an ML model of a learned potential gives a-SiAlTiMgO$_x$N$_y$ (Si:Al:Ti:Mg = 40:30:24:6, O:N = 88:12) a density of 2.89 g/cm³. an ML model of a learned potential gives amorphous 49.5SiO₂·45.3MgO·5.3Sc₂O₃ a density of 2.73 g/cm³. an ML model of a learned potential gives amorphous Si81Ta16Ti3 oxide a density of 2.98 g/cm³. an ML model of a learned potential predicts that a-Si₀.₉₃La₀.₀₇O₁.₁₉₆N₀.₅₁₃ has a density of 2.85 g/cm³. an ML model of a learned potential predicts that amorphous Ta44Si42Sr14 oxide has a density of 4.89 g/cm³. an ML model of a learned potential predicts that a-Si₄Sb₁₁Te₂₈Se₅₇ has a density of 4.86 g/cm³. an ML model of a learned potential predicts that amorphous Ga10Ge4Te86 has a density of 5.59 g/cm³. an ML model of a learned potential gives a-Si₀.₆Ta₀.₂₈Y₀.₁₂O₁.₂₆₆N₀.₅₄₃ a density of 4.55 g/cm³.